Approximate values from a learned model for known or invented materials.

* TiIr₃/GaP(001) interface: ML-r²SCAN with HSE06 band edges (remark: this method failed a lab check) n-type Schottky barrier 1.07 eV
* YH₂/AlN(0001̄) interface: ML-r²SCAN with HSE06 band edges (remark: this method failed a lab check) n-type Schottky barrier 2.43 eV
* Ti2AlN on β-Ga2O3(001): ML-r²SCAN with HSE06 band edges (remark: this method failed a lab check) n-type Schottky barrier -0.21 eV
* ScSi/O-terminated diamond(110) interface: ML-r²SCAN with HSE06 band edges (remark: this method failed a lab check) n-type Schottky barrier 2.85 eV
* AuCu/β-Ga₂O₃(100) interface: ML-r²SCAN with HSE06 band edges (remark: this method failed a lab check) n-type Schottky barrier 0.75 eV
* Zr₂Ni/Ge(001) interface: ML-r²SCAN with HSE06 band edges (remark: this method failed a lab check) n-type Schottky barrier 0.45 eV
* NiAl/AlP(001) interface: ML-r²SCAN with HSE06 band edges (remark: this method failed a lab check) n-type Schottky barrier 0.68 eV
* ZrIr₂/InAlAs₂(001) interface: ML-r²SCAN with HSE06 band edges (remark: this method failed a lab check) n-type Schottky barrier 0.47 eV
* PtSi/6H-SiC(0001̄) interface: ML-r²SCAN with HSE06 band edges (remark: this method failed a lab check) n-type Schottky barrier 1.24 eV
* TaSi2 on c-BN(001): ML-r²SCAN with HSE06 band edges (remark: this method failed a lab check) n-type Schottky barrier 2.94 eV
* CuSe₂/GaAs(110) interface: ML-r²SCAN with HSE06 band edges (remark: this method failed a lab check) n-type Schottky barrier 0.74 eV
* NbAu₂/β-Ga₂O₃(010) interface: ML-r²SCAN with HSE06 band edges (remark: this method failed a lab check) n-type Schottky barrier 0.32 eV
* PdCoO₂/InAlP₂(110) interface: ML-r²SCAN with HSE06 band edges (remark: this method failed a lab check) n-type Schottky barrier 1.19 eV
* NiSb/Si(111) interface, with Sr segregation: ML-r²SCAN with HSE06 band edges (remark: this method failed a lab check) n-type Schottky barrier 0.47 eV
* Co₃B/diamond(111) interface: ML-r²SCAN with HSE06 band edges (remark: this method failed a lab check) n-type Schottky barrier 4.24 eV
* Ti₂AlN/GaN(101̄0) interface: ML-r²SCAN with HSE06 band edges (remark: this method failed a lab check) n-type Schottky barrier 0.62 eV
* PtIn₂/GaN(101̄0) interface: ML-r²SCAN with HSE06 band edges (remark: this method failed a lab check) n-type Schottky barrier 1.42 eV
* Sm/c-BN(001) interface: ML-r²SCAN with HSE06 band edges (remark: this method failed a lab check; 4f levels left out) n-type Schottky barrier 3.48 eV
* Fe₃Si/Si(001) interface: ML-r²SCAN with HSE06 band edges (remark: this method failed a lab check) n-type Schottky barrier 0.51 eV
* ScSi on O-terminated diamond(001): ML-r²SCAN with HSE06 band edges (remark: this method failed a lab check) n-type Schottky barrier 3.27 eV
* TaPt3 on 6H-SiC(0001): ML-r²SCAN with HSE06 band edges (remark: this method failed a lab check) n-type Schottky barrier 1.45 eV
* PdSn₃/InGaAs₂(110) interface: ML-r²SCAN with HSE06 band edges (remark: this method failed a lab check) n-type Schottky barrier 0.07 eV
* CoGa₃/Si(110) interface, with Ir segregation: ML-r²SCAN with HSE06 band edges (remark: this method failed a lab check) n-type Schottky barrier 0.60 eV
* Ti₅Sn₃/4H-SiC(0001̄) interface: ML-r²SCAN with HSE06 band edges (remark: this method failed a lab check) n-type Schottky barrier 1.17 eV